Surrogate-model predictions for known or invented materials

BeBr2·6H2O in P321 by ML-r2SCAN+rVV10 => conduction-band effective mass 0.44 m₀
Ag (100)/Sr2Sn (100) stack by ML-r2SCAN+rVV10 with HSE06 band edges (remark: this method failed a lab check) => E_c − E_F at the interface 0.23 eV